A fitted model's guesses for real and hypothetical materials:

[ML-r²SCAN] Ba₄Bi₆O₁₉ (I23): Debye temp. (from avg. phonon frequency) = 570 K
[ML-r²SCAN] Ba2Sc8S9O41 (R-3c): effective LO phonon energy ħω_LO = 60 meV
[ML-r2SCAN+U] Sr₃Sn₂PdO₉ (P3̄m1): C33 = 283 GPa
[ML-r2SCAN shifted to the HSE06 gap] Zn₂Te₂O₇ (P1): birefringence at 589 nm = 0.15
[ML-GGA-PBEsol] La₂Al₃Co₂Si₃Mo₃ (P4̄2₁m): density ρ = 6.4 g/cm3
[ML-r²SCAN] Ba2TiVS6 (P-3m1): magnetization M = 0.06 μ_B/atom
[ML-r²SCAN] BaLaPt8W2 (P6/mmm): transverse sound velocity = 2.0 km/s
[ML-r²SCAN] Nb₂VF₄ (Immm): D(EF) = 0.24 per eV per atom
[ML-r2SCAN+rVV10] cubic PbSe(111) grown on hexagonal InGaO₃(0001): interfacial dipole energy = -0.2 eV
[ML-r2SCAN+rVV10] amorphous TaYSiOxNy (Ta:Y:Si = 52:38:10, O:N = 87:13) (remark: a learned potential made the glass): cation coordination number (mean) = 5.9
[ML-r²SCAN] KLiBaZnF₆ (F4̄3m): Young's modulus (Y) = 92 GPa
[ML-r2SCAN+rVV10] Sc₈CuTe₄Se₃ (R3̄m): dielectric loss factor ε″ at 633 nm wavelength = 7
[ML-r²SCAN] Zr₂Co₂Ag (Ama2): bandwidth of the spin-wave dispersion = 602 meV
[ML-r²SCAN] Sr₂₀Ca₂HfZr₃Pd₂ (Pmm2): C13 = 11 GPa
[ML-r²SCAN] Ca3Ta5O15 (P-421m): density ρ = 7.1 g/cm3
[ML-r2SCAN+rVV10] antiperovskite Sr₃BiN(110) grown on γ-Li₃PO₄(101): interfacial dipole energy = 0.0 eV